a-Ni78Nb15N7 (at.%, 3.096 g/cc) / ML-r2SCAN+rVV10 (remark: a learned potential made the glass) / formation energy E_f: 0.20 eV per atom